Task: estimate the ML-r²SCAN+rVV10 result for a (10-14)-oriented rhombohedral Pt8Cu3Pd5 surface (R-3m, rhombohedral).
Answer: work function 5.28 eV

Q: What does ML-r²SCAN give for ScRu2SiB (I4mm)?
A: The plasma frequency is 3.26 eV.

Task: estimate the ML-r²SCAN result for orthorhombic Bi2SnS5 (Imm2, orthorhombic).
Answer: shear modulus 14.2 GPa

Task: estimate the ML-r²SCAN result for monoclinic HoMoO4Cl (C2/m, monoclinic) (remark: without LO-TO splitting).
Answer: highest zone-center phonon frequency 972 cm-1

Q: What does ML-r²SCAN+rVV10 give for a neutral vacant magnesium site in tetragonal ordered Mg0.25Hg0.75S (I-42m, tetragonal) (Mg-rich limit)?
A: The formation energy is 5.03 eV.

Q: What does ML-r²SCAN give for monoclinic Na5NbO4 (C2/m, monoclinic)?
A: The predicted band gap is 0.00 eV.

Q: What does ML-r²SCAN on a learned potential's paths give for Si migration by the vacancy mechanism in Cs4In4Si4O15 (P1) (charge: 2, path: the easiest)?
A: The migration barrier is 2.47 eV.

Task: estimate the ML-r²SCAN+rVV10 result for non-crystalline (Ta2O5)0.579(HfO2)0.347(Nb2O5)0.074 (remark: a learned potential made the glass).
Answer: Young's modulus 97 GPa

Q: What does ML-r²SCAN give for monoclinic Ba2BiPdO6 (C2/m, monoclinic) (remark: without LO-TO splitting)?
A: The highest zone-center phonon frequency is 637 cm-1.

Q: What does ML-r²SCAN+rVV10 with HSE06 band edges give for a LaRh2(100)/AgInSe2(101) Schottky contact (remark: this method failed a lab check)?
A: The electron barrier is -0.11 eV.

Q: What does ML-r²SCAN give for a (0 0 1)-oriented monoclinic ZrAsN surface (C2/m, monoclinic)?
A: The work function is 5.38 eV.

Q: What does ML-r²SCAN+rVV10 give for a (1 0 0)-oriented monoclinic Bi12P19 surface (C2/m, monoclinic)?
A: The surface energy is 0.43 J/m2.